These calculated values have been blurred a little, so none is exact.

If approximate DFT-r2SCAN is used for Hf on Al's site next to a vacancy of N in wurtzite AlN (P63mc), the resulting (+/2+) level relative to the valence band maximum is 2.43 eV.
For the vacancy-fluorine pair (V_O–F_O) in sinoite (disilicon dinitride oxide), approximate PBE0 gives the (2-/-) level relative to the valence band maximum as 6.75 eV.
Within the approximate DFT-HSE06 approximation, the (0/2+) level relative to the valence band maximum for the hydrogen-nitrogen pair (H_i–N_O) in m-zirconia takes the value 1.48 eV.
The short answer is that the approximate PBE0 (0/+) level relative to the valence band maximum for F on O's site next to Mg on In's site in bixbyite In2O3 (Ia-3) is 0.01 eV.
With the approximate DFT-HSE06 functional, the (2-/-) level relative to the valence band maximum for the beryllium-beryllium pair (Be_Al–Be_Al) in zinc-blende aluminum arsenide (F-43m) works out to about 0.21 eV.
Density functional theory with approximate DFT-r2SCAN puts the (2+/3+) level relative to the valence band maximum for the tungsten-tin pair (W_In–Sn_Ga) in monoclinic IGZO (InGaZnO4) (P2/m, ordered mixed crystal) (remark: Sn_Ga–W_In(+3) can rearrange into a lower defect; Sn_Ga–W_In(+2) can rearrange into a lower defect) at 1.4 eV.
For reference, the approximate DFT-HSE06 (-/0) level relative to the valence band maximum for the nitrogen-aluminum pair (N_O–Al_Ga) in monoclinic gallium oxide is about 2.63 eV.
[approximate DFT-r2SCAN] The (4-/2-) level relative to the valence band maximum for the phosphorus-nitrogen pair (P_Si–N_O) in zircon-type hafnium silicate (remark: N_O–P_Si(-4) has rearranged away from the named sites; some electrons of N_O–P_Si(-4) may be the host's own) is about 5.7 eV.
The short answer is that the approximate DFT-HSE06 (0/2+) level relative to the valence band maximum for the lanthanum-carbon pair (La_Al–C_O) in α-alumina (remark: the host may rearrange around C_O–La_Al(+2)) is about 3.80 eV.
Result for the magnesium-carbon pair (Mg_Al–C_Al) in alpha-alumina (R-3c) (remark: C_Al–Mg_Al(-5) has rearranged away from the named sites; the host may rearrange around C_Al–Mg_Al(-5); some electrons of C_Al–Mg_Al(-5) may be the host's own; C_Al–Mg_Al(-5) may not be converged; C_Al–Mg_Al(-6) can rearrange into a lower defect; C_Al–Mg_Al(-6) has rearranged away from the named sites; the host may rearrange around C_Al–Mg_Al(-6); some electrons of C_Al–Mg_Al(-6) may be the host's own; C_Al–Mg_Al(-6) may not be converged), approximate DFT-r2SCAN level, (6-/5-) level relative to the valence band maximum: 7.65 eV.
Approximate DFT-r2SCAN | the selenium-sulfur pair (Se_As–S_As) in zinc-blende gallium arsenide (remark: the host may rearrange around S_As–Se_As(0)) | (0/2+) level relative to the valence band maximum | 0.9 eV
Next is the vacancy-silicon pair (V_La–Si_Al) in rhombohedral lanthanum aluminate (remark: at or just beyond a band edge in HSE06), where approximate DFT-HSE06 puts the (4-/2-) level relative to the valence band maximum at about 5.49 eV.
The (2-/0) level relative to the valence band maximum for C on O's site next to S on O's site in beta-Ga2O3 (C2/m) (remark: at or just beyond a band edge in HSE06), according to approximate DFT-r2SCAN, is 3.2 eV.
The approximate DFT-HSE06 data give the (-/2+) level relative to the valence band maximum for an oxygen–indium divacancy (V_O–V_In) in bixbyite indium oxide (remark: the host may rearrange around v_In–v_O(+2)) as about 1.76 eV.
The approximate DFT-HSE06 (0/+) level relative to the valence band maximum for vanadium (V, which isn't a vacancy) on Si's site in 3C-SiC (F-43m) is 1.02 eV.
Question: For a silicon dopant on an aluminum site (Si_Al) in wurtzite aluminum nitride (P6_3mc), what is the (-/+) level relative to the valence band maximum in approximate DFT-r2SCAN? Answer: about 4.54 eV.
When the lithium-titanium pair (Li_i–Ti_Hf) in monoclinic hafnium oxide is treated with approximate DFT-HSE06, the (0/+) level relative to the valence band maximum is about 3.43 eV.
Question: For the lithium-vacancy pair (Li_i–V_Si) in silicon-I (remark: the atom fills the vacancy), what is the (2-/-) level relative to the valence band maximum in approximate DFT-r2SCAN? Answer: about 0.44 eV.
